Estimated by a model fitted to DFT

Diffusing Cd interstitials in the +2 charge state in BN (zinc-blende) was studied in ML-predicted HSE06, where its migration barrier equals 1.81 eV.
Within ML-predicted HSE06, Co atom at an interstitial site with charge +1 in GeO2 (α-quartz) is found to have a migration barrier of 0.26 eV.
Within surrogate HSE06, a complex of Ta substituting for Hf and W substituting for Hf in monoclinic HfO2 is found to have a binding energy (positive if they attract) (Ta_Hf(0) + W_Hf(0) → Ta_Hf–W_Hf(0)) of 0.11 eV.
Within ML-HSE06, the Ba_Hf-Mo_Hf complex in HfSiO4 (I41/amd) (remark: shallow levels aren't counted) is found to have a ε(+1/0) − E_V of 0.91 eV.
In on W's site next to P on S's site in 2H-WS2 was studied in surrogate HSE06 (remark: shallow levels aren't counted), where its -1/-2 ionization level above the VBM equals 0.7 eV.
Within ML-HSE06, a single Fe interstitial and Zn at a site normally held by In on neighbouring sites in bixbyite In2O3 (Ia-3) (remark: shallow levels aren't counted) is found to have a +1/0 ionization level above the VBM of 2.44 eV.
Ga in place of one Zr atom next to a V_Zr vacancy in monoclinic ZrO2 was studied in estimated HSE06, where its complex binding energy, Ga_Zr(-1) + v_Zr(0) → Ga_Zr–v_Zr(-1) equals 0.65 eV.
Within ML-r2SCAN, C migration by the interstitial mechanism in ZnO (P63mc) (wurtzite, charge -2) is found to have a migration enthalpy of 1.47 eV.
A Zr_Be substitution paired with the Be vacancy in wurtzite BeO was studied in estimated HSE06, where its binding energy of the -1 complex equals 1.92 eV.
The -2 state of Sr(Mg) diffusing via V(Mg) in rock-salt MgO was studied in ML-predicted r2SCAN, where its migration barrier equals 2.47 eV.
The As_N-As_N complex in wurtzite AlN was studied in ML-estimated HSE06 (remark: shallow levels aren't counted), where its transition level above valence band (+3/+2) equals 0.29 eV.
La at a site normally held by Zn next to the O interstitial in crystalline InGaZnO4, with Ga and Zn ordered in rows was studied in ML-HSE06, where its binding energy (positive if they attract) (La_Zn(+1) + O_i(+1) → La_Zn–O_i(+2)) equals -0.34 eV.
Substitutional vanadium adjacent to substitutional nitrogen in cubic diamond (carbon) was studied in surrogate HSE06 hybrid DFT (remark: shallow levels aren't counted), where its (-1/-2) thermodynamic transition level above the valence band edge equals 5.19 eV.
Ge replacing an Y atom paired with Zn replacing an Y atom in bixbyite Y2O3 was studied in ML-HSE06, where its E_B (neutral) equals 3.88 eV.
Within ML-estimated HSE06, B replacing a Mo atom paired with an extra, interstitial Fe atom in 2H-MoS2 (P63/mmc) (remark: shallow levels aren't counted) is found to have a 0/-1 ionization level above the VBM of 0.29 eV.
Within ML-estimated HSE06, Be substituting for Al adjacent to one Ca atom in place of a host Al atom in α-Al2O3 (remark: shallow levels aren't counted) is found to have a transition level for -1/-2 relative to the VBM of 2.12 eV.
A nearest-neighbor pair of a Mn atom occupying a Zn site and B in place of one Zn atom in ZnTe (F-43m) was studied in ML-predicted HSE06, where its binding energy (positive if they attract) (B_Zn(+1) + Mn_Zn(-1) → B_Zn–Mn_Zn(0)) equals 0.54 eV.
Within surrogate HSE06, a nearest-neighbor pair of Si at a Hf site and a B atom occupying a Hf site in Hf0.5Zr0.5O2 in hafnia's polar orthorhombic form, with Hf and Zr in alternate (001) planes (remark: shallow levels aren't counted) is found to have a depth of the +2/+1 level below the CBM of 4.88 eV.
Within surrogate HSE06, a single Be interstitial as a nearest neighbour of one P atom in place of a host Si atom in β-Si3N4 is found to have a binding energy associated with P_Si(-1) + Be_i(0) → P_Si–Be_i(-1) of 2.41 eV.
Substitutional Ba on the Ce sublattice paired with an O_i interstitial in ceria (CeO2) was studied in surrogate HSE06, where its E_B (neutral) equals 1.51 eV.
A nitrogen atom at an interstitial site beside yttrium in place of one gallium atom in wurtzite GaN (P63mc) was studied in ML-estimated HSE06, where its charge-neutral pair binding energy equals 0.32 eV.
The interstitial H atom in charge state -1 in InP (zinc-blende) was studied in ML-estimated r2SCAN, where its long-range migration barrier equals 1.09 eV.
Br on Si's site next to Zr on C's site in 4H-SiC was studied in ML-estimated HSE06, where its stabilization energy of the pair in Br_Si(-1) + Zr_C(0) → Br_Si–Zr_C(-1) equals 1.74 eV.
Within surrogate r2SCAN, In migration by the vacancy mechanism in CoSi2 (Fm-3m) (fluorite-type, on Si's site, paired with a vacancy of Si) is found to have a rate-limiting migration barrier of 2.21 eV.
The Pt interstitial in the 0 charge state in TiO2 (I41/amd) (anatase) was studied in ML-HSE06, where its rate-limiting migration barrier equals 1.27 eV.
Within ML-estimated HSE06, Mg on La's site next to N on O's site in A-La2O3 (remark: shallow levels aren't counted) is found to have a transition level above valence band (+6/+4) of 0.77 eV.
The Cl_Te-Mn_i pair in zinc-blende CdTe was studied in ML-estimated HSE06 (remark: shallow levels aren't counted), where its +1/0 level, VBM-referenced equals 1.34 eV.
The nearest-neighbour configuration of a single Sb atom replacing Ge and the O-on-Ge substitution in germanium was studied in ML-predicted HSE06 (remark: shallow levels aren't counted), where its ε(+1/-1) measured down from the conduction band edge equals 0.24 eV.
Diffusing Ni interstitials with charge +3 in ZrSiO4 (zircon-type) was studied in estimated HSE06, where its rate-limiting migration barrier equals 0.59 eV.
Within ML-r2SCAN, the interstitial H atom in charge state -1 in InGaAs2 (P-4m2) (ordered zinc-blende) is found to have a migration barrier of 0.72 eV.
The I_O substitutional defect directly beside Si at a site normally held by O in cubic Sc2O3 (Ia-3) was studied in surrogate HSE06 (remark: shallow levels aren't counted), where its ε(+1/-1) referenced to the valence band edge equals 3.63 eV.
Within ML-estimated HSE06, Al on Ga's site next to Se on O's site in β-Ga2O3 is found to have a binding energy (positive if they attract) (Al_Ga(0) + Se_O(+4) + 2 h⁺ → Al_Ga–Se_O(+6)) of 0.41 eV.